KScGeTe3 (space group P21/m) by ML-HSE06 -> predicted band gap 1.25 eV
C14H28N2O8 (space group P-1) by ML-r²SCAN+rVV10 -> mean electron effective mass 7.6 electron masses
Ba2MgO2Cl2 (space group C2/m) by ML-r2SCAN -> mean electron effective mass 0.53 electron masses
InTi2Mg4 (space group P42/mnm) by ML-r2SCAN -> plasma frequency 2.24 eV